According to ML-r2SCAN and r2SCAN+rVV10, SrSnOS [#164] has a static dielectric constant ε_0 of 12.

At the ML-r2SCAN meta-GGA level, La6Ga8GeIr2C8 [#12] shows a B_0 of 103 GPa.